Estimated by a model fitted to DFT

a Pt(001) coating on LaGaO3(010) was studied in surrogate r²SCAN+rVV10 (remark: this method failed a lab check: a work of adhesion's change between two substrates), where its ideal work of separation (W_sep) equals 2.19 J/m^2.
Within surrogate r²SCAN+rVV10, CaH2(100)/Ag3PS4(100) is found to have a separation work of 0.96 J/m^2.
Within surrogate r²SCAN+rVV10, I41/amd Zr9S2(101) on P4/nmm InBi(102) is found to have a separation work of 2.42 J/m^2.
Within surrogate r²SCAN+rVV10, TiN(100)/TaN(11-20) (P-6m2) is found to have a separation work of 3.4 J/m^2.
MoP(10-11)/Nb3B4(001) was studied in surrogate r²SCAN+rVV10, where its separation work equals 4.64 J/m^2.
Within surrogate r²SCAN+rVV10, Pt(111)/GaAs(110) (remark: this method failed a lab check: work of separation) is found to have a separation work of 2.57 J/m^2.
Within surrogate r²SCAN+rVV10, a Pd(111) coating on rutile-type TiO2(100) (remark: this method failed a lab check: a work of adhesion's change between two substrates) is found to have an ideal work of separation (W_sep) of 0.87 J/m^2.
Within surrogate r²SCAN+rVV10, Cu2GeTe3(010)/AlB2(10-11) is found to have a separation work of 0.9 J/m^2.
P-3m1 La2O2S(01-11) on P42/mmc PtS(110) was studied in surrogate r²SCAN+rVV10, where its separation work equals 0.89 J/m^2.
Ru(10-10)/AgBr(100) was studied in surrogate r²SCAN+rVV10 (remark: this method failed a lab check: work of separation), where its separation work equals 1.83 J/m^2.
Fd-3m Ge(100) on I4/mmm La2O2Te(101) was studied in surrogate r²SCAN+rVV10, where its separation work equals 0.72 J/m^2.
CoGe(110)/ScAl3(110) was studied in surrogate r²SCAN+rVV10, where its separation work equals 2.98 J/m^2.
Within surrogate r²SCAN+rVV10, LuMg(100)/Ti2AlN(0001) is found to have a separation work of 3.04 J/m^2.
P-6m2 WC(11-20) on Pm-3m RuAl(100) was studied in surrogate r²SCAN+rVV10, where its separation work equals 5.39 J/m^2.
Fm-3m BaF2(111) on R3c BiFeO3(11-20) was studied in surrogate r²SCAN+rVV10, where its separation work equals 0.8 J/m^2.
NbP(101)/MgF2(110) was studied in surrogate r²SCAN+rVV10 (remark: this method failed a lab check: work of separation), where its separation work equals 0.45 J/m^2.
a Pd(001) coating on NbC(110) was studied in surrogate r²SCAN+rVV10 (remark: this method has passed no lab check, and failed one on pairs that react), where its ideal work of separation (W_sep) equals 4.11 J/m^2.
P6/mmm TaB2(0001) on F-43m GaAs(111)A was studied in surrogate r²SCAN+rVV10 (remark: this method failed a lab check: work of separation), where its separation work equals 2.91 J/m^2.
Within surrogate r²SCAN+rVV10, hexagonal La(0001)/AlP(111)A (remark: this method failed a lab check: work of separation) is found to have a separation work of 2.06 J/m^2.
ErMg(111)/Ca4As2O(101) was studied in surrogate r²SCAN+rVV10 (remark: this method failed a lab check: work of separation), where its separation work equals 1.41 J/m^2.
Within surrogate r²SCAN+rVV10, MnTe(0001)/PtS2(0001) is found to have a separation work of 0.24 J/m^2.
Within surrogate r²SCAN+rVV10, Fm-3m Co2MnGa(110) on P42/mnm RuO2(100) is found to have a separation work of 3.05 J/m^2.
Within surrogate r²SCAN+rVV10, V2C(110)/Ca2Ge(001) (remark: this method failed a lab check: work of separation) is found to have a separation work of 2.35 J/m^2.
YbIn(100)/InP(100) was studied in surrogate r²SCAN+rVV10 (remark: this method failed a lab check: work of separation), where its separation work equals 2.38 J/m^2.
Within surrogate r²SCAN+rVV10, Ti5Al2C3(0001)/CaF2(111) (remark: this method failed a lab check: work of separation) is found to have a separation work of 0.84 J/m^2.
Within surrogate r²SCAN+rVV10, Sb2S3(100)/Cs2PbCl6(100) is found to have a separation work of 0.15 J/m^2.
Within surrogate r²SCAN+rVV10, P6/mmm NbB2(11-20) on P63/mmc NiSb(0001) is found to have a separation work of 3.8 J/m^2.
FeRh(110)/Ba2SnO4(001) was studied in surrogate r²SCAN+rVV10 (remark: this method failed a lab check: work of separation), where its separation work equals 1.23 J/m^2.
Fm-3m TiC(100) on R-3m Sb2Te2Se(0001) was studied in surrogate r²SCAN+rVV10 (remark: this method failed a lab check: work of separation), where its separation work equals 0.39 J/m^2.
TaSi2(0001)/MgO2H2(0001) was studied in surrogate r²SCAN+rVV10 (remark: this method failed a lab check: work of separation), where its separation work equals 0.46 J/m^2.
Within surrogate r²SCAN+rVV10, TiAl3(112)/BiO2(100) (remark: this method failed a lab check: work of separation) is found to have a separation work of 4.22 J/m^2.
Pm-3m YPt3(100) on Pm-3m ZrIr3(111) was studied in surrogate r²SCAN+rVV10, where its separation work equals 4.32 J/m^2.